Estimated by a model fitted to DFT

{"compound": "I4/mcm Ta2B (101) deposited on Pm-3m VIr3 (100)", "method": "estimated r2SCAN+rVV10", "separation work [J/m^2]": 5.55}
{"compound": "Pnma PdSi(101) on P42/nmc HfO2(101)", "method": "estimated r2SCAN+rVV10", "remark": "this method failed a lab check: work of separation", "separation work [J/m^2]": 0.93}
{"compound": "Pm-3m NiAl (110) deposited on Fm-3m InTe (100)", "method": "estimated r2SCAN+rVV10", "separation work [J/m^2]": 1.08}
{"compound": "Pm-3m ErMg (100) deposited on Fm-3m LaSe (100)", "method": "estimated r2SCAN+rVV10", "separation work [J/m^2]": 1.33}
{"compound": "Fd-3m LaRh2 (111) deposited on Im-3m Li (110)", "method": "estimated r2SCAN+rVV10", "separation work [J/m^2]": 1.77}
{"compound": "Pmmn CuTe (001) deposited on Pmn2_1 TaIrTe4 (001)", "method": "estimated r2SCAN+rVV10", "separation work [J/m^2]": 0.3}
{"compound": "Fm-3m Pd (110) deposited on P6_3/mmc Ru (10-10)", "method": "estimated r2SCAN+rVV10", "separation work [J/m^2]": 4.13}
{"compound": "C2/m Nb2Se (001) deposited on Im-3m Mo (100)", "method": "estimated r2SCAN+rVV10", "separation work [J/m^2]": 2.73}
{"compound": "Pm-3m PdCu3 (111) deposited on P6_3/mcm Ta5N6 (0001)", "method": "estimated r2SCAN+rVV10", "separation work [J/m^2]": 2.87}
{"compound": "P4/mmm Sr2Nb5O9 (001) deposited on Pm-3m LuMg (100)", "method": "estimated r2SCAN+rVV10", "separation work [J/m^2]": 2.42}
{"compound": "C2/m Ga4GeO8 (001) deposited on C2/m Gd3BiO3 (100)", "method": "estimated r2SCAN+rVV10", "separation work [J/m^2]": 1.37}
{"compound": "Fm-3m ThO2(110) on Pnma LaGaO3(100)", "method": "estimated r2SCAN+rVV10", "separation work [J/m^2]": 1.46}
{"compound": "Pnma LaYO3 (100) deposited on P-4m2 AlInAs2 (100) [zincblende (110)]", "method": "estimated r2SCAN+rVV10", "separation work [J/m^2]": 1.97}
{"compound": "Pnnm CuSe2 (010) deposited on Pmn2_1 Cu2CdSiS4 (010)", "method": "estimated r2SCAN+rVV10", "remark": "this method failed a lab check: work of separation", "separation work [J/m^2]": 0.29}
{"compound": "Pnma TiSi (001) deposited on Imm2 Cu2GeTe3 (101)", "method": "estimated r2SCAN+rVV10", "separation work [J/m^2]": 1.72}
{"compound": "I4_1/amd ScVO4 (100) deposited on P4_2/mnm TiO2 (110)", "method": "estimated r2SCAN+rVV10", "separation work [J/m^2]": 0.82}